Estimates, from a fitted model

# ML-estimated elastic constant C12 [GPa]; ML-estimated volume per atom [Å³]; ML-estimated formation enthalpy [eV/atom]; ML-estimated compression modulus [GPa]; ML-estimated shear modulus [GPa]
NdAlNi [P-62m, hexagonal] | 56 19.3 -0.53 80 30.4
Au3NbSe4 | 19.5 26 -0.34 33 16.6
CaRu₀.₇₈Mn₀.₂₂O₃ | 113 11.4 -2.2 170 64
TiNb2 | 113 17.9 -0.03 150 30.7
CdTa | 90 18.9 0.13 130 64
Mo₀.₄₃Ru₀.₅₇ | 220 14.4 -0.02 300 117
KCdSbAsF₁₁ | 14.5 15.6 -2.4 21 10.8
CrCuPt2 | 145 13.8 -0.24 210 86
Yb₃Fe₅O₁₂ | 103 11.8 -2.5 160 67
GeC | 114 11.9 0.12 200 164
Pd₀.₉₆In₀.₀₄ | 160 15.0 -0.07 190 45.6
KAl0.4536B5.2164 | 35.1 11.2 -0.17 120 91
Ta₀.₀₃W₀.₉₇ [Im-3m, cubic] | 205 15.8 -0.03 310 161
MnGaSi₂ | 85 13.9 -0.22 130 79
InAl3 | 53 19.0 0.02 66 19.3
Rb₂HfBr₆ | 10.2 34 -1.9 14 7.2
NaCdF₃ [Pm-3m, cubic] | 37.4 14.2 -2.6 58 22.7
Ag5LaRh | 79 19.2 -0.17 90 30.5
F₂ [P6₃/mmc, hexagonal] | 3.57 15.1 -0.22 3.9 3.49
Hf₀.₃₃Ni₃.₆₇ | 137 11.6 -0.20 190 82
Ag6SiSeO8 | 67 14.0 -0.9 90 22.4
LiTbCdSe₃ | 31.9 25 -1.5 45 20.7
IAlCu2 | 42.6 21 -0.24 39 16.5
LaYb₄TmTi₄O₁₇ | 98 11.9 -3.6 180 87
MgClF | 37.8 16.2 -3.0 50 29.4
Gd₁₃Er | 24.8 33 -0.09 38 22.7
CeAl₆ [Pm-3m, cubic] | 24.6 19.8 -0.31 80 47.9
W₀.₄Mo₀.₆S₂ | 63 17.8 -1.0 54 40.6
Ba₂MnAg₁.₈₆S₀.₂Se₁.₈O₂ | 64 20 -1.7 61 31.8